Machine-learning estimates, not calculations

Crystal	Symmetry	Case	Theory	Remark	Result
HfSiO4	I41/amd	Sn incorporated on the Hf sublattice adjacent to a Hf-site vacancy	estimated HSE06 hybrid DFT	-	binding energy (positive if they attract) (Sn_Hf(0) + v_Hf(-2) → Sn_Hf–v_Hf(-2)) 0.1 eV
β-Ga2O3	-	H_i diffusion, charge state -1	ML-estimated r2SCAN meta-GGA	-	migration barrier 0.9 eV
bixbyite In2O3	-	Cl incorporated on the O sublattice adjacent to Zn incorporated on the In sublattice	ML-predicted HSE06 hybrid DFT	-	binding energy (positive if they attract) (Cl_O(+1) + Zn_In(+1) → Cl_O–Zn_In(+2)) 0.24 eV
zinc-blende ZnTe	-	Zn-vacancy-assisted migration of Zn-site Mn, charge state -1	ML-estimated r2SCAN meta-GGA	-	migration barrier 1.28 eV
periclase (MgO)	-	Y incorporated on the Mg sublattice adjacent to a Mg-site vacancy	ML-predicted HSE06 hybrid DFT	-	binding energy (positive if they attract) (Y_Mg(+1) + v_Mg(-2) → Y_Mg–v_Mg(-1)) 1.12 eV
α-quartz GeO2	-	W_i diffusion, charge state +6	ML-predicted HSE06 hybrid DFT	-	migration barrier 1.71 eV
zincite (ZnO)	-	Cu incorporated on the Zn sublattice adjacent to a Cl interstitial	ML-predicted HSE06 hybrid DFT	shallow levels aren't counted	transition level above valence band (+1/0) 1.84 eV
tetragonal SnO	-	Mo_i diffusion, charge state +3	ML-estimated r2SCAN meta-GGA	-	migration barrier 1.25 eV
4H-SiC	P63mc	In incorporated on the C sublattice adjacent to Zn incorporated on the Si sublattice	ML-HSE06 hybrid DFT	shallow levels aren't counted	transition level above valence band (+2/+1) 0.13 eV
zinc-blende InP	-	P-vacancy-assisted migration of P-site Cl, charge state +3	ML-predicted r2SCAN meta-GGA	-	migration barrier 2.21 eV
A-type La2O3	-	Na incorporated on the La sublattice adjacent to a Co interstitial	surrogate HSE06 hybrid DFT	-	binding energy (positive if they attract) (Na_La(-2) + Co_i(0) → Na_La–Co_i(-2)) 0.5 eV
diamond cubic Si	-	Be interstitial adjacent to a Be interstitial	ML-HSE06 hybrid DFT	-	binding energy (positive if they attract) (Fermi level at mid-gap) 1.1 eV